Machine-learning estimates, not calculations

Crystal	Method	Remark	Result
P63/mmc YCuO2(11-22) on R-3m LiRhO2(10-14)	ML-predicted r²SCAN+rVV10	-	work of separation per unit area 1.62 J/m^2
Ta(110)/paratellurite-type TeO2(101) interface	ML-predicted r²SCAN+rVV10	this method failed a lab check: a work of adhesion's change between two substrates	interface separation energy 3.65 J/m^2
C2/m NbTe2(20-1) on Fd-3m NdPt2(111)	ML-predicted r²SCAN+rVV10	-	work of separation per unit area 1.71 J/m^2
P-6m2 GaSe(0001) on R-3m CdCN2(11-20)	ML-predicted r²SCAN+rVV10	-	work of separation per unit area 0.32 J/m^2
I4/mmm Th2N2Te(103) grown on Pm-3m CsBr(110)	ML-predicted r²SCAN+rVV10	-	work of separation per unit area 0.34 J/m^2
P4/mmm FePt(100) grown on P63/mmc AuSn(0001)	ML-predicted r²SCAN+rVV10	-	work of separation per unit area 3.26 J/m^2
P63/mmc Ti(10-11) grown on P63/mmc Lu(0001)	ML-predicted r²SCAN+rVV10	-	work of separation per unit area 3.22 J/m^2
F-43m CdS(110) grown on Pnma ThS2(100)	ML-predicted r²SCAN+rVV10	-	work of separation per unit area 0.36 J/m^2
P63/mmc Tb(0001) on Immm Sr2PdO3(001)	ML-predicted r²SCAN+rVV10	this method failed a lab check: work of separation	work of separation per unit area 1.86 J/m^2
P63/mmc NiAs(10-10) grown on Fm-3m Th(111)	ML-predicted r²SCAN+rVV10	-	work of separation per unit area 3.12 J/m^2
Fm-3m Ag(111) grown on C2/c SrAl4O7(001)	ML-predicted r²SCAN+rVV10	this method failed a lab check: work of separation	work of separation per unit area 1.01 J/m^2
I4/mmm OsAl2(001) grown on F-43m YNiBi(100)	ML-predicted r²SCAN+rVV10	-	work of separation per unit area 2.28 J/m^2
Fd-3m LaNi2(100) on Pm-3n Mo3Ga(111)	ML-predicted r²SCAN+rVV10	-	work of separation per unit area 3.67 J/m^2
P4/mmm BaNb4O6(001) on P6/mmm NbB2(10-11)	ML-predicted r²SCAN+rVV10	-	work of separation per unit area 1.53 J/m^2
P6/mmm VB2(10-11) grown on Fm-3m BaS(100)	ML-predicted r²SCAN+rVV10	this method failed a lab check: work of separation	work of separation per unit area 0.7 J/m^2
Na(110) on BeAl2O4(100) (olivine structure)	ML-predicted r²SCAN+rVV10	this method failed a lab check: a work of adhesion's change between two substrates	interface separation energy 1.24 J/m^2
P-6m2 WN(10-10) grown on C2/c NdB3O6(10-1)	ML-predicted r²SCAN+rVV10	this method failed a lab check: work of separation	work of separation per unit area 0.69 J/m^2
Pm-3m TbZn(100) grown on Pnma Ni3B(001)	ML-predicted r²SCAN+rVV10	-	work of separation per unit area 4.13 J/m^2
Fd-3m HfMo2(100) grown on Cmcm DyCl3(001)	ML-predicted r²SCAN+rVV10	this method failed a lab check: work of separation	work of separation per unit area 1.31 J/m^2
Fm-3m Co2FeAl(111) grown on P63/mcm Zr5Si3(0001)	ML-predicted r²SCAN+rVV10	-	work of separation per unit area 4.19 J/m^2
Cc Cu2GeSe3(010) on Fm-3m BaSe(100)	ML-predicted r²SCAN+rVV10	-	work of separation per unit area 0.5 J/m^2
R3m NiS(11-20) grown on R-3 ZnSnF6(01-12)	ML-predicted r²SCAN+rVV10	this method failed a lab check: work of separation	work of separation per unit area 0.49 J/m^2
Fd-3m MgRh2O4(100) grown on C2/m BiSe2(100)	ML-predicted r²SCAN+rVV10	-	work of separation per unit area 1.45 J/m^2
Pm-3m Ni3Si(100) on F-43m GaAs(100)	ML-predicted r²SCAN+rVV10	this method failed a lab check: work of separation	work of separation per unit area 3.03 J/m^2
I-4 Cu2ZnSnS4(100) grown on Cmcm InPO4(011)	ML-predicted r²SCAN+rVV10	-	work of separation per unit area 1.13 J/m^2
Pm-3m FeNi3(110) grown on P42/nmc ZrO2(100)	ML-predicted r²SCAN+rVV10	this method failed a lab check: work of separation	work of separation per unit area 2.53 J/m^2
R-3 CrI3(0001) grown on P2/c ZnWO4(110)	ML-predicted r²SCAN+rVV10	-	work of separation per unit area 0.35 J/m^2
R-3m PtCoO2(0001) grown on Aem2 Ta3S2(010)	ML-predicted r²SCAN+rVV10	-	work of separation per unit area 2.41 J/m^2
Fd-3m ScNi2(111) grown on P6/mmm MgB2(0001)	ML-predicted r²SCAN+rVV10	-	work of separation per unit area 4.83 J/m^2
Cmcm ScGe2(010) grown on P63/mmc Zr(0001)	ML-predicted r²SCAN+rVV10	-	work of separation per unit area 4.22 J/m^2
Ir(111) on BeAl2O4(100) (olivine structure)	ML-predicted r²SCAN+rVV10	this method failed a lab check: a work of adhesion's change between two substrates	interface separation energy 1.54 J/m^2
P6422 TaSi2(10-10) grown on Fm-3m YB12(110)	ML-predicted r²SCAN+rVV10	-	work of separation per unit area 3.8 J/m^2